compound	theory	remark	result
film of Cu(110) [Fm3̄m] on Nd₂O₂Te(103) [I4/mmm]	ML-r²SCAN+rVV10 with HSE06 band edges	this method failed a lab check; 4f levels left out	n-type SBH 0.84 eV
Zr₅Si₃ on top of BAs(110)	ML-DFT (r2SCAN)	-	interface energy E_int 0.56 J/m^2